ML estimates for possibly hypothetical materials (not first-principles results):

Crystal, Method, Remark, Work of separation [J/m²]
Re(0001) on a LaGaO3(120) substrate, ML-r²SCAN+rVV10, this method failed a lab check, 1.68
Cu3Au(111) on a ReO3(110) substrate, ML-r²SCAN+rVV10, this method failed a lab check, 0.79
Ga(010) on a TiB(210) substrate, ML-r²SCAN+rVV10, this method failed a lab check, 2.79
Rh(111) on a tetragonal zirconia-structured ZrO2(101) substrate, ML-r²SCAN+rVV10, this method failed a lab check, 1.52